# A fitted model's guesses for real and hypothetical materials (not simulated directly)

Sr6N2Te3 in R-3c, N on Sr's site / ML-r2SCAN with HSE06 band edges (remark: further charges may be stable) / transition level ε(0/−) measured from the VBM: 1.3 eV
Cd(10-10)/ML BiOCl junction / ML-r2SCAN+rVV10 with HSE06 band edges (remark: this method failed a lab check) / n-type Schottky barrier: -0.3 eV
triclinic SrGaSn5 in #1 / ML-DFT (r2SCAN) / modulus of rigidity (G): 17 GPa
trigonal EuTiGeC2 in #156 / ML-hybrid DFT (HSE06) / predicted band gap: 0.0 eV
tetragonal CaTlCuO3Cl in #129 / ML-DFT (r2SCAN) (remark: without LO-TO splitting) / highest optical phonon frequency at Γ: 620 cm-1
In0.1875Ga0.8125As0.5625P0.4375/In0.625Ga0.375As0.5625P0.4375 on InP(001) / ML-HSE06 + SOC (remark: this method failed a lab check) / VBO (In0.1875Ga0.8125As0.5625P0.4375 relative to In0.625Ga0.375As0.5625P0.4375): 0.2 eV
triclinic Li3GaSiO5 in #2 / ML-DFT (r2SCAN) / static k value: 6.4
Au(001) on an AlN(10−10) substrate / ML-r2SCAN+rVV10 (remark: this method failed a lab check) / reversible work per unit area to separate the interface into two free surfaces: 1.9 J m-2
monoclinic BaMg7Ag16Ru3O38 in #11 / ML-DFT (r2SCAN) / heat of formation: -1.0 eV per atom
In0.5Al0.4375Ga0.0625As/In0.1875Ga0.8125Sb heterostructure grown on GaSb(001) / ML-HSE06 + SOC (remark: this method failed a lab check) / VBO (In0.5Al0.4375Ga0.0625As relative to In0.1875Ga0.8125Sb): -0.7 eV
Ag2F(10-10) (P-3m1) deposited on BaBiO3(010) (C2/m), lattice match 3 / ML-r2SCAN+rVV10 (remark: this method failed a lab check) / work per unit area to separate the interface into two free surfaces: 1.3 J m-2
rhombohedral Bi2TeSe2 in #160, Se-on-Te antisite defect (Se_Te) / ML-r2SCAN with HSE06 band edges (remark: further charges may be stable) / transition level ε(+/0) measured from the VBM: 0.0 eV
SrLaCuO2(BO3) in P4bm / ML-r2SCAN, quasi-harmonic to first order / mean linear thermal expansion coefficient at 300 K from r2SCAN: 12 ppm/K
trigonal Ce2TiSnO4 in #162 / ML-DFT (PBEsol) / modulus of rigidity (G): 51 GPa
Sc6Ni2Si in Immm / ML-DFT (r2SCAN) / heat of formation: -0.4 eV per atom
amorphous Al79Cu11Zr6Si4 oxide / ML-r2SCAN+rVV10 (remark: a learned potential made the glass) / modulus of elasticity in tension: 148 GPa
rhombohedral Ag3TaTe3Se in #160, substitutional Hf on the Ta site (Hf_Ta) / an ML model of the study of a defect (r2SCAN, against HSE06's band edges) (remark: further charges may be stable) / E_f(defect) at EF = (EV + EC)/2 for the most favorable chemical potentials: 0.3 eV
Sn2C6SeS3O28 in C2/c / ML-r2SCAN+rVV10 / heat of formation: -1.3 eV per atom
Zr5AsP3 in Cm / ML-DFT (r2SCAN) / heat of formation: -1.4 eV per atom
monoclinic K3Cr11S18 in #12 / ML-r2SCAN+rVV10 / bulk modulus K: 61 GPa
rhombohedral In3Cs3SnCl8 in #166 / ML-r2SCAN+rVV10 / me*: 0.7 m0
tetragonal Sr2OTe in #129, Te-on-O antisite defect (Te_O), in the growth limit that most favours this defect / ML-r2SCAN+rVV10 with HSE06 band edges (remark: further charges may be stable) / midgap formation energy: 3.6 eV
orthorhombic Cs2RbBiTe3 in #62 / ML-r2SCAN+rVV10 / effective mass of holes: 2.5 m0
Tb2Ti5CuGe3O20 in P-1 / ML-r2SCAN and HSE06 / static k value: 22